Machine-learning estimates, not calculations

At the estimated r²SCAN+rVV10 level, I222 Ag2BaSnSe4(001) on Fm-3m NaF(100) shows an ideal work of separation of 0.25 J m-2.

At the estimated r²SCAN+rVV10 level, a Nb3Al2C(110) [P4132]/Ba3As14(010) [P21/c] junction (remark: this method failed a lab check: work of separation) shows an ideal work of separation of 2.16 J m-2.

At the estimated r²SCAN+rVV10 level, a Pd3Te2(110) [Cmcm]/IrO2(110) [P42/mnm] junction shows an ideal work of separation of 1.86 J m-2.

At the estimated r²SCAN+rVV10 level, a BaMoO3(110) [Pm-3m]/AlAs(110) [F-43m] junction (remark: this method failed a lab check: work of separation) shows an ideal work of separation of 1.68 J m-2.

At the estimated r²SCAN+rVV10 level, a Te(10-10) [P3121]/La2O2Te(103) [I4/mmm] junction shows an ideal work of separation of 0.49 J m-2.

At the estimated r²SCAN+rVV10 level, a Fe2B(101) [I4/mcm]/ZrAl3(001) [I4/mmm] junction shows an ideal work of separation of 3.43 J m-2.

At the estimated r²SCAN+rVV10 level, a CoPt(101) [P4/mmm]/TiAl3(001) [I4/mmm] junction shows an ideal work of separation of 4.41 J m-2.

At the estimated r²SCAN+rVV10 level, a Rh(100) [Fm-3m]/RuAl(110) [Pm-3m] junction shows an ideal work of separation of 4.86 J m-2.

At the estimated r²SCAN+rVV10 level, a V3S(110) [I-42m]/YB6(110) [Pm-3m] junction shows an ideal work of separation of 2.77 J m-2.

At the estimated r²SCAN+rVV10 level, a Sc3InN(100) [Pm-3m]/ZrH2(112) [I4/mmm] junction shows an ideal work of separation of 2.08 J m-2.

According to estimated r²SCAN+rVV10, Pnma PdSi(011) on P4/mbm Hf3Ge2(100) has an ideal work of separation of 3.09 J m-2.

According to estimated r²SCAN+rVV10, an AuSn4(010) [Ccce]/Mg2Si(110) [Fm-3m] junction (remark: this method failed a lab check: work of separation) has an ideal work of separation of 1.1 J m-2.

According to estimated r²SCAN+rVV10, Fm-3m DyH2(111) on F-43m AgI(110) (remark: this method failed a lab check: work of separation) has an ideal work of separation of 0.81 J m-2.

At the estimated r²SCAN+rVV10 level, a Cr2AlC(0001) [P63/mmc]/YCuS2(100) [Pnma] junction (remark: this method failed a lab check: work of separation) shows an ideal work of separation of 2.21 J m-2.

According to estimated r²SCAN+rVV10, a Hf2Ge(101) [I4/mcm]/KSnAs(10-10) [P63mc] junction (remark: this method failed a lab check: work of separation) has an ideal work of separation of 1.29 J m-2.

According to estimated r²SCAN+rVV10, an Os(0001) [P63/mmc]/C(110) [Fd-3m] junction (remark: this method failed a lab check: work of separation) has an ideal work of separation of 4.9 J m-2.

At the estimated r²SCAN+rVV10 level, P4/mmm MnPt(101) on C2/m Nb6C5(11-1) shows an ideal work of separation of 3.04 J m-2.

At the estimated r²SCAN+rVV10 level, Al(001) deposited on Si-terminated CoSi(111) (remark: this method has passed no lab check, and failed one on pairs that react) shows an ideal work of separation of 3.08 J m-2.

According to estimated r²SCAN+rVV10, a HfZrO4(001) [P21] [ferroelectric hafnia (100)]/OsAl2(001) [I4/mmm] junction has an ideal work of separation of 2.24 J m-2.

According to estimated r²SCAN+rVV10, P6/mmm TiB2(10-11) on P63/mmc Ru(0001) has an ideal work of separation of 4.58 J m-2.

According to estimated r²SCAN+rVV10, Rh(001) deposited on LaInO3(100) (remark: this method failed a lab check: a work of adhesion's change between two substrates) has an ideal work of separation of 2.12 J m-2.

According to estimated r²SCAN+rVV10, Fm-3m SrTe(100) on F-43m BeS(100) has an ideal work of separation of 1.1 J m-2.

At the estimated r²SCAN+rVV10 level, Pnma LaBO3(101) on I23 Bi12GeO20(100) shows an ideal work of separation of 0.77 J m-2.

According to estimated r²SCAN+rVV10, F-43m CuI(110) on I-42d CuInTe2(110) has an ideal work of separation of 0.67 J m-2.

According to estimated r²SCAN+rVV10, a MnS(100) [Fm-3m]/Ba2ZnSb2(010) [Ibam] junction has an ideal work of separation of 0.72 J m-2.

According to estimated r²SCAN+rVV10, Fm-3m HoTe(100) on Fm-3m Pt(110) has an ideal work of separation of 3.22 J m-2.

At the estimated r²SCAN+rVV10 level, I-42d CuGaS2(101) on C2/c GdNbO4(110) shows an ideal work of separation of 0.91 J m-2.

According to estimated r²SCAN+rVV10, a Co(111) [Fm-3m]/HfB12(111) [Fm-3m] junction has an ideal work of separation of 5.59 J m-2.

At the estimated r²SCAN+rVV10 level, a MgCN2(11-20) [R-3m]/BaWO4(101) [I41/a] junction shows an ideal work of separation of 0.81 J m-2.

According to estimated r²SCAN+rVV10, an YZn(110) [Pm-3m]/SrZnF4(101) [I41/a] junction (remark: this method failed a lab check: work of separation) has an ideal work of separation of 2.29 J m-2.

At the estimated r²SCAN+rVV10 level, Im-3m Na(110) on Cmcm SrSn(001) shows an ideal work of separation of 0.72 J m-2.

At the estimated r²SCAN+rVV10 level, a Sr2Ru3O10(10-1) [C2/m]/Sr3Sn2O7(100) [Cmcm] junction (remark: this method failed a lab check: work of separation) shows an ideal work of separation of 1.1 J m-2.